## Al0.0625In0.9375As/Ga0.75In0.25Sb heterojunction, coherently strained to (001)-oriented InP
ML-HSE06 + SOC results
remark: this method failed a lab check
valence band lineup (In0.9375Al0.0625As measured from In0.25Ga0.75Sb): -0.86 eV

## Pt(111)–ZnTiO3(0001) (ilmenite structure) interface
ML-r2SCAN+rVV10 with HSE06 band edges results
φ_Bn: 2.93 eV

## CaAu2O4 (space group I41/a), Cl on O's site
ML-DFT-HSE06 results
remark: further charges may be stable
(+1/0) level relative to the valence band maximum: 2.59 eV

## Hg3TeCl2O (space group C2/m)
ML-r2SCAN and r2SCAN+rVV10 results
total (electronic + ionic) dielectric constant: 16.5

## YPaRe4 (space group P-3m1)
ML-DFT-HSE06 results
estimated band gap: 0.00 eV

## SrZn2P2(0001) (P-3m1)/BaMg2Bi2(0001) (P-3m1) interface
ML-r2SCAN+rVV10 with HSE06 band edges results
valence band lineup (SrZn2P2 measured from BaMg2Bi2): -0.63 eV

## 4H-SiC(0001)/TaNi2Ga interface
ML-r2SCAN with HSE06 band edges results
remark: this method failed a lab check
φ_Bn: 0.97 eV

## Sr2CaMoO6 (space group P2_1/c), C_O defect, at the allowed chemical potentials that minimize its formation energy
ML-r2SCAN with HSE06 band edges results
remark: further charges may be stable
E_form (E_F at midgap): 2.01 eV